# Learned estimates of DFT results (not calculations)

We ran ML-r2SCAN with HSE06's shift on glassy Si0.67B0.23Ti0.1O1.89 (remark: a learned potential made the glass; this method failed a lab check) and found that its estimated Tauc gap is 5.2 eV. When glassy Mg0.42Hf0.32B0.26O1.45 is calculated with ML-r2SCAN with HSE06's shift (remark: a learned potential made the glass; this method failed a lab check), the estimated Tauc gap is 5.9 eV. When glassy silicon yttrium aluminum oxynitride (Y/(Si+Y+Al) = 0.28, Al/(Si+Y+Al) = 0.22, N/(N+O) = 0.5) is calculated with ML-r2SCAN with HSE06's shift (remark: a learned potential made the glass; this method failed a lab check), the estimated Tauc gap is 4.5 eV. We ran ML-r2SCAN with HSE06's shift on glassy La0.43Al0.4Ge0.17O1.59 (remark: a learned potential made the glass; this method failed a lab check) and found that its estimated Tauc gap is 5.6 eV. We ran ML-r2SCAN with HSE06's shift on glassy silicon hafnium oxynitride (Hf/(Si+Hf) = 0.22, N/(N+O) = 0.42) (remark: a learned potential made the glass; this method failed a lab check) and found that its estimated Tauc gap is 4.3 eV. When amorphous Zr35Hf35Ba20Si10 oxide is calculated with ML-r2SCAN with HSE06's shift (remark: a learned potential made the glass; this method failed a lab check), the estimated Tauc gap is 5.4 eV. We ran ML-r2SCAN with HSE06's shift on glassy Sn0.18B0.36S0.46 (remark: a learned potential made the glass; this method failed a lab check) and found that its estimated Tauc gap is 1.7 eV. When glassy Ta0.42Zr0.4Hf0.18O2.21 is calculated with ML-r2SCAN with HSE06's shift (remark: a learned potential made the glass; this method failed a lab check), the estimated Tauc gap is 4.8 eV. When glassy silicon calcium oxynitride (Ca/(Si+Ca) = 0.44, N/(N+O) = 0.39) is calculated with ML-r2SCAN with HSE06's shift (remark: a learned potential made the glass; this method failed a lab check), the estimated Tauc gap is 5.0 eV. We ran ML-r2SCAN with HSE06's shift on amorphous Si31Ti27Zn26Al16 oxide (remark: a learned potential made the glass; this method failed a lab check) and found that its estimated Tauc gap is 4.5 eV. We ran ML-r2SCAN with HSE06's shift on glassy W0.41Al0.34Hf0.25O2.24 (remark: a learned potential made the glass; this method failed a lab check) and found that its estimated Tauc gap is 4.3 eV. We ran ML-r2SCAN with HSE06's shift on glassy Ge0.85B0.15O1.93 (remark: a learned potential made the glass; this method failed a lab check) and found that its estimated Tauc gap is 5.2 eV. When amorphous Mo59Al41 oxide is calculated with ML-r2SCAN with HSE06's shift (remark: a learned potential made the glass; this method failed a lab check), the estimated Tauc gap is 4.1 eV. We ran ML-r2SCAN with HSE06's shift on amorphous Ga24Sb14Se62 (remark: a learned potential made the glass; this method failed a lab check) and found that its estimated Tauc gap is 1.6 eV. When amorphous La22.9B9.7Si6.2O61.2 is calculated with ML-r2SCAN with HSE06's shift (remark: a learned potential made the glass; this method failed a lab check), the estimated Tauc gap is 5.8 eV. When glassy silicon boron magnesium oxynitride (B/(Si+B+Mg) = 0.26, Mg/(Si+B+Mg) = 0.06, N/(N+O) = 0.26) is calculated with ML-r2SCAN with HSE06's shift (remark: a learned potential made the glass; this method failed a lab check), the estimated Tauc gap is 5.6 eV. When amorphous Ti20.1Al11.3Hf3.9O64.8 is calculated with ML-r2SCAN with HSE06's shift (remark: a learned potential made the glass; this method failed a lab check), the estimated Tauc gap is 4.2 eV. When glassy Y0.58Sr0.29La0.13O1.35 is calculated with ML-r2SCAN with HSE06's shift (remark: a learned potential made the glass; this method failed a lab check), the estimated Tauc gap is 4.8 eV. When glassy Al0.61Zr0.26Pb0.13O1.57 is calculated with ML-r2SCAN with HSE06's shift (remark: a learned potential made the glass; this method failed a lab check), the estimated Tauc gap is 4.6 eV. When glassy Ge0.21P0.11Te0.37Se0.31 is calculated with ML-r2SCAN with HSE06's shift (remark: a learned potential made the glass; this method failed a lab check), the estimated Tauc gap is 0.9 eV. We ran ML-r2SCAN with HSE06's shift on glassy Si0.71Nb0.29O2.15 (remark: a learned potential made the glass; this method failed a lab check) and found that its estimated Tauc gap is 4.9 eV. We ran ML-r2SCAN with HSE06's shift on amorphous Al53La24Hf23 oxide (remark: a learned potential made the glass; this method failed a lab check) and found that its estimated Tauc gap is 5.9 eV. When glassy Hf0.58Ta0.42O2.21 is calculated with ML-r2SCAN with HSE06's shift (remark: a learned potential made the glass; this method failed a lab check), the estimated Tauc gap is 4.9 eV. We ran ML-r2SCAN with HSE06's shift on glassy Nb0.11Ge0.42Se0.47 (remark: a learned potential made the glass; this method failed a lab check) and found that its estimated Tauc gap is 0.9 eV.